Estimated by a model fitted to DFT

- anatase TiO2 (space group I41/amd), complex of Cl replacing an O atom and a Hf atom occupying a Ti site: ML-HSE06 charge-conserving binding energy for Cl_O(+7) + Hf_Ti(0) → Cl_O–Hf_Ti(+7) -0.19 eV
- AlN, O atom at an interstitial site carrying total charge +2, wurtzite: ML-r2SCAN migration barrier 2.13 eV
- SiC (space group P63mc), Sr on interstitial sites in charge state +2, 4H: ML-predicted r2SCAN long-range migration barrier 2.38 eV
- rutile SnO<sub>2</sub> (space group P4<sub>2</sub>/mnm, No. 136), complex formed by a vanadium interstitial defect and a vacancy on the oxygen sublattice: surrogate hybrid DFT (HSE06) (remark: shallow levels aren't counted) ε(+1/0) − E<sub>v</sub> 2.75 eV
- bulk 2H-WS2, first-neighbour pair formed by the Co_i defect and an extra O atom between lattice sites: ML-predicted HSE06 (remark: shallow levels aren't counted) thermodynamic charge transition level (+1/-1) from the valence band 0.71 eV
- cubic BAs, F on As's site next to P on B's site: surrogate HSE06 binding energy of the complex formed via F_As(0) + P_B(0) → F_As–P_B(0) 3.12 eV
- beta-Si3N4 (space group P63/m), complex of Hf on the Si sublattice and P at a site normally held by Si at nearest-neighbour separation: ML-predicted HSE06 binding energy of the complex formed via Hf_Si(0) + P_Si(+1) → Hf_Si–P_Si(+1) 0.27 eV
- Si2N2O (space group Cmc21), F on the O sublattice as a nearest neighbour of a single Se atom replacing O: ML-estimated HSE06 binding energy (positive if they attract) (F_O(+1) + Se_O(+1) → F_O–Se_O(+2)) -0.28 eV
- alpha-SnO (space group P4/nmm), single Si atom replacing Sn directly beside the Na-on-Sn substitution: ML-HSE06 binding energy in the neutral charge state 0.3 eV
- Si-I, nearest-neighbour configuration of an interstitial Na atom and Te at a site normally held by Si: ML-estimated HSE06 (remark: shallow levels aren't counted) +2/+1 charge-state transition energy above the VBM 0.36 eV
- quartz (SiO2) (space group P3221), nearest-neighbour configuration of the N interstitial and H at an interstitial site: ML-estimated HSE06 energy gain upon H_i(+1) + N_i(0) → H_i–N_i(+1) 1.15 eV
- SrTiO3, As interstitial, q = +5, tetragonal: estimated r2SCAN energy barrier for diffusion (excluding formation) 1.81 eV
- C-type Y2O3, Ga_Y-F_i complex: ML-predicted HSE06 (remark: shallow levels aren't counted) (+1/0) level measured from the valence band maximum 0.99 eV
- theta-Al2O3, Cu interstitial with Mg occupying one Al site as its nearest neighbour: surrogate HSE06 defect-pair binding energy for Mg_Al(-1) + Cu_i(+1) → Mg_Al–Cu_i(0) 0.82 eV
- periclase (MgO), 1NN complex of the La_Mg substitutional defect with Ge occupying one Mg site: surrogate HSE06 charge-conserving binding energy for Ge_Mg(0) + La_Mg(+1) → Ge_Mg–La_Mg(+1) 0.25 eV
- monoclinic ZrO2, nearest-neighbor pair of silicon in place of one zirconium atom and arsenic substituting for oxygen: surrogate HSE06 binding energy (positive if they attract) (As_O(+7) + Si_Zr(0) → As_O–Si_Zr(+7)) 2.49 eV
- rhombohedral LaAlO3, single Zr atom replacing La and the B_La substitutional defect side by side: ML-predicted HSE06 (remark: shallow levels aren't counted) transition level above valence band (-1/-2) 4.81 eV
- 3C-GaP, Hf_Ga-Cl_i complex: surrogate HSE06 association energy for Hf_Ga(+1) + Cl_i(-1) → Hf_Ga–Cl_i(0) 0.76 eV
- hexagonal GaN, Mn_Ga-Cu_i pair: surrogate HSE06 (remark: shallow levels aren't counted) +2/+1 transition level relative to the CBM (downward) 2.81 eV
- h-BN (space group P63/mmc), C on B's site next to F on N's site: estimated HSE06 binding energy of the complex formed via C_B(+1) + F_N(0) → C_B–F_N(+1) 1.6 eV
- BeO, 0 state of diffusing Te interstitials, wurtzite: ML-estimated r2SCAN hopping barrier for long-range diffusion 1.42 eV
- germanium, Ge-site Si with an adjacent Ge vacancy, q = +1: ML-HSE06 activation energy for migration 1.38 eV
- monoclinic HfO2 (space group P21/c), one Al atom in place of a host Hf atom as a nearest neighbour of the Fe_Hf substitutional defect: ML-predicted HSE06 (remark: shallow levels aren't counted) transition level below conduction band (0/-1) 4.55 eV
- bixbyite In2O3, F replacing an O atom paired with an extra, interstitial Fe atom: ML-predicted HSE06 (remark: shallow levels aren't counted) ε(+3/+2) − E_V 1.49 eV